compound & space group & method & remark & result \\
\hline
ordered Mg0.5Cd0.5Te0.375Se0.375S0.25 & I-42m, #121 & ML-r2SCAN+rVV10 and r2SCAN & - & C12 34 GPa \\
Ba4NiAl & C2/c, #15 & ML-r²SCAN & - & ρ 4.2 g/cc \\
ordered K3OI0.5Cl0.5 & P4/mmm, #123 & ML-r2SCAN+rVV10 & - & energy offset between the first and second valence bands 0.00 eV \\
amorphous 83.5ZrO2–13.4SiO2–3.1Y2O3 (mol%) & - & ML-r2SCAN+rVV10 & a learned potential made the glass & average cation coordination 6.2 \\
Zn4Cd2Hg3S9 & Cmc2_1, #36 & ML-r²SCAN & - & intensity of the strongest IR band 953 km/mol \\
Se2CuPt & I4/mmm, #139 & ML-r²SCAN & - & maximum integrated spin magnetization within an atomic sphere 0.3 μB \\
C9H8N2S5 & P-1, #2 & ML-r2SCAN+rVV10 & - & estimated E_g^dir 2.0 eV \\
CaCl2OsH8 & P4_2/mmc, #131 & ML-HSE06 & - & electronic dipole polarizability 13 Å³ per formula unit \\